These calculated values have been blurred a little, so none is exact

4H-carborundum, defect pair of a C vacancy defect and Si-site Ti (VC–TiSi) | approximate HSE06 | binding energy (Ti_Si× + v_C′ -> (Ti_Si–v_C)′, energy released on pairing): 3.19 eV